Surrogate-model predictions for possibly hypothetical materials.

ML-r2SCAN+rVV10 predicts that glassy Al0.59Si0.22La0.19O0.66N0.63 (remark: a learned potential made the glass) has a gravimetric density of 3.9 g/cm³.
ML-DFT (r2SCAN) predicts that the Bi–In antisite pair in monoclinic Bi3In5Te12 (C2/m, No. 12) (charge: 0) has a formation energy of a pair of neighbouring anti-site defects of 0.3 eV.
an ML model of a dielectric-dependent hybrid + SOC predicts that KNb0.75Sb0.25O3/Ba0.5Sr0.5HfO3, coherently strained to (001)-oriented SrTiO3 (remark: this method failed a lab check) has a CBM of Ba0.5Sr0.5HfO3 relative to KNb0.75Sb0.25O3 of 2.7 eV.
ML-DFT (r2SCAN) predicts that the interface between largely disordered Sc3V and amorphous Al2O3, with 2 O/nm² at the interface (remark: a learned potential made the glass; this method failed a lab check) has an effective workfunction Φ_eff of 3.3 eV.
an ML model of the study of adsorption in HSE06 (starting from r2SCAN's structures) gives the (211) facet of cubic PbSrHf2O6 (Fm-3m, No. 225) an E_ads(H) from HSE06 of 0.1 eV.
ML-r2SCAN, quasi-harmonic to first order predicts that tetragonal ordered Mg0.5Zn2.5Ga4 (I-4, No. 82) has a r2SCAN-calculated average linear thermal expansivity at T = 300 K of 20 10⁻⁶/K.
ML-RPBE predicts that the (100) facet of cubic CaTh3N4 (Pm-3m, No. 221) has a DFT-RPBE OH adsorption energy of -1.8 eV.
ML-DFT (r2SCAN) gives Si and Cr on each other's sites in CrSi (Pnma) (charge: 0) a formation energy of a pair of neighbouring anti-site defects of 2.9 eV.
ML-DFT (r2SCAN) predicts that tetragonal BaRuZn2In (P4/mmm, No. 123) has a predicted E_gap of 0.0 eV.
ML-DFT (r2SCAN) gives a neutral F monovacancy (VF) in monoclinic Cs2OF2 (C2/m, No. 12) (F-rich) a formation enthalpy of 4.7 eV.
ML-r2SCAN+rVV10 gives glassy Al2O3–Ta2O5–ZrO2 (43.8 mol% Al2O3, 21.5 mol% Ta2O5, 34.7 mol% ZrO2) (remark: a learned potential made the glass) a formation energy per atom of -3.3 eV/atom.
ML-r2SCAN and r2SCAN+rVV10 predicts that triclinic ordered LiInTe1.5S0.5 (P-1, No. 2) has an ε∞ of 6.1.
ML-hybrid DFT (HSE06) predicts that Ag8Mn8Ga9SbTe24 (I-4m2) has a formation enthalpy of -0.4 eV/atom.
ML-r2SCAN+rVV10 gives glassy Al2O3-Bi2O3 (molar ratio 64:36) (remark: a learned potential made the glass) a modulus of elasticity of 91 GPa.
ML-r2SCAN+rVV10 predicts that monoclinic C10K4Hg2O9 (C2/c, No. 15) has a conduction-band effective mass of 2.2 m_0.
ML-r2SCAN+rVV10 with HSE06 band edges gives O on the As site (OAs) in orthorhombic Sr3AlAs3 (Cmce, No. 64) (remark: further charges may be stable) a (0/−1) thermodynamic transition level above the valence band edge of 1.6 eV.
an ML model of the study of a defect (r2SCAN, against HSE06's band edges, with one trapped carrier's self-interaction removed) gives Zr on the Ta site (ZrTa) in monoclinic YTaO4 (P2/c, No. 13) (remark: further charges may be stable) a mid-gap defect formation energy in the most favourable chemical-potential limit of -0.1 eV.
ML-DFT (r2SCAN) predicts that orthorhombic ordered LaIn1.5Al0.5 (Fmmm, No. 69) has a Drude plasma frequency of 3.3 eV.
ML-hybrid DFT (HSE06) gives BaLu4Cu2AgO12 (Im-3) a predicted E_gap of 0.2 eV.
ML-r2SCAN+rVV10 with HSE06 band edges predicts that Se on the Te site (SeTe) in tetragonal BaTe3 (P-421m, No. 113) (in the growth that favours it most) (remark: further charges may be stable) has a formation energy for EF in the middle of the band gap of 0.1 eV.
ML-DFT (r2SCAN) predicts that the (110) facet of tetragonal PdS (P42/mbc, No. 135) has a surface formation energy of 0.9 J/m2.
ML-DFT (r2SCAN) predicts that a single rhodium impurity atom in tetragonal Sn (I41/amd, No. 141) has a heat of solution ΔH_sol from the pure element of -0.4 eV.
ML-r2SCAN+rVV10 predicts that the (10-1) surface of Ba2SiPo2S2 (P21/m) has a surface formation energy of 0.4 J/m2.
ML-r2SCAN with HSE06's shift gives amorphous Si61Zr21B18 oxide (remark: a learned potential made the glass; this method failed a lab check) a predicted Tauc optical gap of 6.0 eV.
ML-hybrid DFT (HSE06) predicts that CsH3As4O12 (P1) has a predicted E_gap of 5.2 eV.
ML-DD-RSH-CAM with spin-orbit coupling gives tetragonal CdMnGa4S8 (P-4, No. 81) a predicted E_gap of 4.1 eV.
ML-r2SCAN+rVV10 gives H21C31Cl3O4 (Cm) a hole effective mass of 8 m_0.
ML-r2SCAN+rVV10 predicts that the (112) facet of tetragonal In2AlP3 (I-4m2, No. 119) has a surface formation energy of 1.0 J/m2.
ML-DFT (r2SCAN) gives trigonal CeRhTeO6 (P312, No. 149) a hole effective mass of 13 m_0.
ML-hybrid DFT (HSE06) gives Zn on the S site (ZnS) in tetragonal AgHg2GaS4 (I-42m, No. 121) (remark: further charges may be stable) a (+1/0) thermodynamic transition level above the valence band edge of 1.1 eV.
ML-DFT (r2SCAN) gives trigonal ordered Ba0.25Sr0.75Al0.25In0.75As (P3m1, No. 156) a compression modulus of 42 GPa.
ML-HSE06 + SOC predicts that Hg0.5Cd0.5Se/Zn0.25Cd0.4375Mg0.3125Te, coherently strained to (001)-oriented ZnTe (remark: this method failed a lab check) has a CBM of Zn0.25Cd0.4375Mg0.3125Te relative to Hg0.5Cd0.5Se of 1.7 eV.